Q: What does ML-DFT-r2SCAN give for a neutral Ti-site vacancy in Ti$_{9}$W$_{9}$Re$_{8}$Tc$_{6}$ (Fm-3m, No. 225)?
A: The change of the net moment by a vacancy is 0.00 μB.

Task: estimate the ML-DFT-r2SCAN result for a neutral Mg-site vacancy in LaMgSn (Pnma, No. 62).
Answer: change of the net moment by a vacancy -0.67 μB

Task: estimate the ML-DFT-r2SCAN result for a neutral O-site vacancy in Hf$_{15}$SiO$_{32}$ (Im-3m, No. 229).
Answer: change of the net moment by a vacancy 0.01 μB

Task: estimate the ML-r2SCAN+rVV10 result for a neutral Pd-site vacancy in PdTi$_{5}$S$_{10}$ (P-1, No. 2).
Answer: change of the net moment by a vacancy 0.00 μB